Properties predicted by machine learning for known or invented materials

a Zr₃Mg gate electrode on a-Al₂O₃ was studied in ML-r²SCAN (remark: a learned potential made the glass; this method failed a lab check), where its effective gate work function φm,eff equals 3.49 eV.
a Sc gate electrode on a-SiO₂ was studied in ML-r²SCAN (remark: a learned potential made the glass; this method failed a lab check), where its effective gate work function φm,eff equals 3.33 eV.
a crystalline Cr₃Nb gate electrode on a-Al₂O₃, interfacial oxygen 2 nm⁻² was studied in ML-r²SCAN (remark: a learned potential made the glass; this method failed a lab check), where its effective gate work function φm,eff equals 4.03 eV.
a TiV gate electrode on a-HfO₂, interfacial oxygen 4.5 nm⁻² was studied in ML-r²SCAN (remark: a learned potential made the glass; this method failed a lab check), where its effective gate work function φm,eff equals 3.67 eV.
Within ML-r²SCAN, an Os₃Al gate electrode on a-Al₂O₃ (remark: a learned potential made the glass; this method failed a lab check) is found to have an effective gate work function φm,eff of 4.23 eV.
Ir3Ag on amorphous ZrO2 with 7 O/nm² between them was studied in ML-r²SCAN (remark: a learned potential made the glass; this method failed a lab check), where its effective gate work function φm,eff equals 5.69 eV.
Within ML-r²SCAN, a crystalline HfCuN₂ gate electrode on a-Al₂O₃, interfacial oxygen 2 nm⁻² (remark: a learned potential made the glass; this method failed a lab check) is found to have an effective gate work function φm,eff of 4.25 eV.
crystalline NbPt on amorphous SiO2 was studied in ML-r²SCAN (remark: a learned potential made the glass; this method failed a lab check), where its effective gate work function φm,eff equals 4.40 eV.
a Pt₃Tl gate electrode on a-ZrO₂ was studied in ML-r²SCAN (remark: a learned potential made the glass; this method failed a lab check), where its effective gate work function φm,eff equals 4.68 eV.
a crystalline Cr₃W gate electrode on a-HfSiO₄ was studied in ML-r²SCAN (remark: a learned potential made the glass; this method failed a lab check), where its effective gate work function φm,eff equals 4.28 eV.
Within ML-r²SCAN, a largely disordered Ca₃Mo gate electrode on a-SiO₂ (remark: a learned potential made the glass; this method failed a lab check) is found to have an effective gate work function φm,eff of 2.95 eV.
Within ML-r²SCAN, a crystalline Ti₃Nb gate electrode on a-ZrO₂ (remark: a learned potential made the glass; this method failed a lab check) is found to have an effective gate work function φm,eff of 3.60 eV.
Mo3Bi on amorphous Al2O3 was studied in ML-r²SCAN (remark: a learned potential made the glass; this method failed a lab check), where its effective gate work function φm,eff equals 4.20 eV.
Within ML-r²SCAN, crystalline NbTiN2 on amorphous SiO2 (remark: a learned potential made the glass; this method failed a lab check) is found to have an effective gate work function φm,eff of 3.53 eV.
a Tl₃Ti gate electrode on a-SiO₂ was studied in ML-r²SCAN (remark: a learned potential made the glass; this method failed a lab check), where its effective gate work function φm,eff equals 3.78 eV.
an Ag₃Hf gate electrode on a-ZrO₂ was studied in ML-r²SCAN (remark: a learned potential made the glass; this method failed a lab check), where its effective gate work function φm,eff equals 3.82 eV.
largely disordered Cu3Zr on amorphous ZrO2 with 2 O/nm² between them was studied in ML-r²SCAN (remark: a learned potential made the glass; this method failed a lab check), where its effective gate work function φm,eff equals 3.73 eV.
Within ML-r²SCAN, a CoW gate electrode on a-HfO₂ (remark: a learned potential made the glass; this method failed a lab check) is found to have an effective gate work function φm,eff of 4.13 eV.
a Nb₃Sc gate electrode on a-ZrO₂ was studied in ML-r²SCAN (remark: a learned potential made the glass; this method failed a lab check), where its effective gate work function φm,eff equals 3.71 eV.
a PbPt gate electrode on a-Al₂O₃, interfacial oxygen 2 nm⁻² was studied in ML-r²SCAN (remark: a learned potential made the glass; this method failed a lab check), where its effective gate work function φm,eff equals 4.78 eV.
a crystalline TaTc gate electrode on a-Al₂O₃, interfacial oxygen 2 nm⁻² was studied in ML-r²SCAN (remark: a learned potential made the glass; this method failed a lab check), where its effective gate work function φm,eff equals 4.19 eV.
a GaLa gate electrode on a-Al₂O₃ was studied in ML-r²SCAN (remark: a learned potential made the glass; this method failed a lab check), where its effective gate work function φm,eff equals 3.34 eV.
an Ir₃Ni gate electrode on a-ZrO₂, interfacial oxygen 2 nm⁻² was studied in ML-r²SCAN (remark: a learned potential made the glass; this method failed a lab check), where its effective gate work function φm,eff equals 4.99 eV.
a CuCo gate electrode on a-ZrO₂ was studied in ML-r²SCAN (remark: a learned potential made the glass; this method failed a lab check), where its effective gate work function φm,eff equals 4.16 eV.